Approximate values from a learned model for materials that may not exist

With ML-r²SCAN, we obtain for a-HfO<sub>2</sub> with a crystalline Al<sub>3</sub>Zr overlayer, with 2 interfacial O atoms per nm² (remark: a learned potential made the glass; this method failed a lab check) a gate electrode EWF of 3.6 eV.
Calculations on amorphous hafnium aluminum gallium scandium oxynitride (Al/(Hf+Al+Ga+Sc) = 0.26, Ga/(Hf+Al+Ga+Sc) = 0.14, Sc/(Hf+Al+Ga+Sc) = 0.13, N/(N+O) = 0.25) with ML-r2SCAN+rVV10 (remark: a learned potential made the glass) yield a mass per unit volume of 7.1 g/cc.
With ML-HSE06, we obtain for C<sub>20</sub>H<sub>14</sub>N<sub>4</sub> (P-1) a predicted electronic band gap of 2.8 eV.
Calculations on In<sub>0.125</sub>Al<sub>0.875</sub>As<sub>0.0625</sub>Sb<sub>0.9375</sub>/GaSb (substrate: InAs(001)) with ML-HSE06 with spin–orbit coupling (remark: this method failed a lab check) yield a CBO (GaSb relative to In<sub>0.125</sub>Al<sub>0.875</sub>As<sub>0.0625</sub>Sb<sub>0.9375</sub>) of -0.4 eV.
Calculations on a-Si<sub>0.54</sub>B<sub>0.24</sub>Al<sub>0.22</sub>O<sub>1.77</sub> with ML-r2SCAN with HSE06's shift (remark: a learned potential made the glass; this method failed a lab check) yield a predicted Tauc band gap of 7.2 eV.
With ML-r2SCAN+rVV10 with HSE06 band edges, we obtain for the LaAsTe(101) [Pnma]/ScPtSb(110) [F-43m] heterointerface a VBO (LaAsTe relative to ScPtSb) of -0.7 eV.
With ML-r²SCAN, we obtain for amorphous aluminum barium oxynitride (Ba/(Al+Ba) = 0.07, N/(N+O) = 0.42) (remark: a learned potential made the glass) a low-frequency dielectric constant of 10.
Calculations on Cs<sub>3</sub>Rb<sub>6</sub>Au<sub>5</sub>Br<sub>18</sub> (P4mm) with ML-r2SCAN+rVV10 yield a G of 7 GPa.
With ML-r²SCAN, we obtain for PtAl2 on diamond(111) a γ<sub>int</sub> of 3.4 J m-2.
With ML-r2SCAN+rVV10, we obtain for amorphous Sb42Te26Se32 (remark: a learned potential made the glass) a ΔE<sub>form</sub> of -0.1 eV per atom.
Calculations on Nb<sub>4</sub>AlC<sub>3</sub>(0001) [P6<sub>3</sub>/mmc]/TiO<sub>2</sub>(112) [I4<sub>1</sub>/amd] with ML-r2SCAN+rVV10 with HSE06 band edges (remark: this method failed a lab check) yield an n-type Schottky barrier height of 0.2 eV.
Calculations on a-Al<sub>0.84</sub>Si<sub>0.12</sub>Ge<sub>0.04</sub>O<sub>1.58</sub> with ML-r2SCAN+rVV10 (remark: a learned potential made the glass) yield a mass per unit volume of 3.2 g/cc.
Calculations on the Sn-ended CaSnO<sub>3</sub>(010)/Tl(0001) interface with ML-r2SCAN+rVV10 (remark: this method failed a lab check) yield a reversible work per unit area to separate the interface into two free surfaces of 0.9 J m-2.
With ML-r²SCAN, we obtain for Cs<sub>2</sub>NaGaF<sub>6</sub> (Fm-3m) an average electron effective mass of 0.5 m0.
With ML-r2SCAN with HSE06 band edges, we obtain for Ta<sub>2</sub>AlC/Ge(111) (remark: this method failed a lab check) an n-type Schottky barrier height of 0.5 eV.
Calculations on the Sn<sub>7</sub>Se<sub>4</sub> (001) surface (P2<sub>1</sub>2<sub>1</sub>2) with an ML model of the study of adsorption in HSE06+D4 (starting from r2SCAN's structures) yield a HSE06+D4 adsorption energy of fluorine of -0.2 eV.